La₇In₂₁GeI₄₆ in P2₁/c, #14, La diffusion via vacancies, ion charge: 1, path: the easiest
functional: ML-HSE06 on a learned potential's paths
Em: 1.78 eV

Cu2MnAlTe4 in I-42m, Cu migration by the vacancy mechanism, charge: 1, path: the easiest
functional: ML-r²SCAN+rVV10 on a learned potential's paths
Em: 0.72 eV

CdNb₂O₆ in C222₁, #20, Cd diffusion via vacancies, ion charge: 2, path: the easiest
functional: ML-r²SCAN on a learned potential's paths
Em: 1.76 eV

Li₃TaS₄ in I4̄3m, #217, diffusion of interstitial S, path: the easiest
functional: ML-r²SCAN+rVV10 on a learned potential's paths
Em: 0.44 eV

Na3AlO2 in P-3m1, O migration by the vacancy mechanism, path: the easiest
functional: ML-r²SCAN on a learned potential's paths
Em: 1.45 eV

CaSe in Fm3̄m, #225, diffusion of interstitial Se, path: the easiest
functional: ML-r²SCAN+rVV10 on a learned potential's paths
Em: 0.18 eV

Ti₂GaN in R3m, #160, N diffusion via vacancies, path: the easiest
functional: ML-r²SCAN on a learned potential's paths
Em: 3.52 eV

Cs₂TlBiSe₃ in P2₁3, #198, Se diffusion via vacancies, path: the easiest
functional: ML-HSE06 on a learned potential's paths
Em: 0.53 eV